## Y5PSe4 (C222)
ML-PBEsol + spin-orbit coupling results
resistivity ρ at 300 K: 30.1 μΩ cm